# Approximate values from a learned model for known or invented materials (not calculations)

[ML-r2SCAN+U] W₂CuZn₄V₃Mg₂₆O₄₀ in P1̄: estimated minimum direct band gap = 0.97 eV
[ML-r2SCAN meta-GGA] WCsSbO₆ in Ima2: estimated minimum direct band gap = 3.50 eV
[ML-HSE06 hybrid DFT] CdBe₄Po₄S in I4̄: estimated minimum direct band gap = 2.24 eV
[ML-r2SCAN+rVV10] C₁₆H₁₅Ti₃Se₄ in P1̄: estimated minimum direct band gap = 0.97 eV
[ML-r2SCAN+rVV10] Sr₁₄H₂₄O₆Rb₂ in P1̄: estimated minimum direct band gap = 2.43 eV
[ML-r2SCAN+U] BaCu(SO3)2 in P1: estimated minimum direct band gap = 1.88 eV
[ML-r2SCAN+rVV10] Ag₃Na₂LiSb₂ in R3̄m: estimated minimum direct band gap = 0.43 eV
[ML-r2SCAN+rVV10] Sc5BiTe8Se in P63/mmc: estimated minimum direct band gap = 0.75 eV